# Predictions of a model fitted to DFT for real and hypothetical materials (not simulated directly)

ML-r2SCAN+rVV10 predicts that P42/mmc PtS(101) on I4/mmm WSi2(110) (remark: this method failed a lab check) has a work of separation (WoS) of 2.3 J/m^2.